Rough figures, taken from calculations and perturbed at random

Within approximate r2SCAN, interstitially diffusing F in the +1 charge state in rhombohedral LiTaO3 (remark: The r2SCAN search in 80 sites also met a path whose top is at only about 2.2 eV; At the highest saddle the closed shell isn't the lowest electronic state) is found to have a migration barrier (in all three dimensions) of 2.07 eV.
An O vacancy beside Mg substituting for Ti in anatase TiO2 (I41/amd) was studied in approximate HSE06, where its binding energy in the neutral charge state equals 5.32 eV.
The 1NN complex of F substituting for O with a single P atom replacing Si in quartz (SiO2) (P3221) was studied in approximate HSE06, where its binding energy for F_O(-1) + P_Si(+1) → F_O–P_Si(0) equals 3.16 eV.
Si on Sc's site next to Zr on Sc's site in cubic Sc2O3 (Ia-3) was studied in approximate HSE06, where its charge-neutral pair binding energy equals 0.98 eV.